| Compound | Symmetry | Method | Resistivity at 300 K [μΩ cm] |
|---|---|---|---|
| ZrTl2Te4Pt13 | P4mm | ML-r²SCAN | 40.7 |